Rough figures, taken from calculations and perturbed at random

- monoclinic HfO2 (space group P21/c), F on O's site next to a vacancy of O: approximate HSE06 (remark: at or just beyond a band edge in HSE06) (-2/-3) level measured from the valence band maximum 5.95 eV